Output of a DFT surrogate for possibly hypothetical materials (not first-principles results)

With ML-r2SCAN meta-GGA, we obtain for TiTaAl4 (P4/mmm, No. 123) a least unscreened plasma energy over polarisations of 2.68 eV.
With ML-r2SCAN meta-GGA, we obtain for Y32Ga8FeRh3 (Pmmn) a least unscreened plasma energy over polarisations of 1.24 eV.
With ML-r2SCAN meta-GGA, we obtain for AgCu2Zn8 (Imm2) a least unscreened plasma energy over polarisations of 6.67 eV.
Calculations on La3In3Al2 (Cmcm, No. 63) with ML-r2SCAN meta-GGA yield a least unscreened plasma energy over polarisations of 1.76 eV.